{"formula": "Tb3Pu2Ta4AlRu6", "sg": "P21/m", "xc": "ML-r2SCAN meta-GGA", "K_0 [GPa]": 139}
{"formula": "HgZn4BeSe6", "sg": "Cm, No. 8", "xc": "ML-r2SCAN+rVV10", "K_0 [GPa]": 66}
{"formula": "Gd2CuNi4Sn2", "sg": "P1, No. 1", "xc": "ML-r2SCAN+rVV10", "K_0 [GPa]": 115}
{"formula": "YH3", "sg": "P-3c1", "xc": "ML-r2SCAN meta-GGA", "K_0 [GPa]": 83}
{"formula": "Al6CrIr6Rh3", "sg": "Ama2, No. 40", "xc": "ML-r2SCAN meta-GGA", "K_0 [GPa]": 243}
{"formula": "Ga2SiO5", "sg": "P21/m, No. 11", "xc": "ML-r2SCAN meta-GGA", "K_0 [GPa]": 131}
{"formula": "Ba3Ni2O6", "sg": "R-3c, No. 167", "xc": "ML-r2SCAN+U", "K_0 [GPa]": 105}
{"formula": "LiPdGaO4", "sg": "Imma, No. 74", "xc": "ML-r2SCAN meta-GGA", "K_0 [GPa]": 138}